Learned estimates of DFT results for materials that may not exist (not simulated directly):

With ML-r2SCAN, we obtain for CoVO4 in Cmcm an electron–LO-phonon coupling constant α_e of 0.96.

With ML-r2SCAN, we obtain for intermetallic Sc2Cu4Mn3Al in P-4m2 an interband contribution to ε_2 at 1.5 eV of 22.5.

With ML-r2SCAN+U, we obtain for B6 Ba2 Ni1 O12 in R-3 a ratio of bulk modulus to shear modulus of 1.96.

With ML-r2SCAN, we obtain for Ba3HfF10 (barium hafnium fluoride) in Cmcm a vib. free energy (298 K) of -2 meV per atom.

Calculations on B12 P2 Pd43 Y6 in P2_1/m with ML-r2SCAN yield a reflectance (λ = 450 nm) of 48.2 %.

With ML-r2SCAN, we obtain for Ca2AuN in P4/m a spectral width of the hyperbolic regime of 0.380 eV.

Calculations on intermetallic ZrTa2Zn9 in R3 with ML-r2SCAN yield a minimum unscreened ħω_p over polarizations of 2.92 eV.

Calculations on CrTaSe2 (chromium tantalum selenide) in R-3 with ML-r2SCAN yield a maximum on-site magnetic moment of 3.37 μ_B.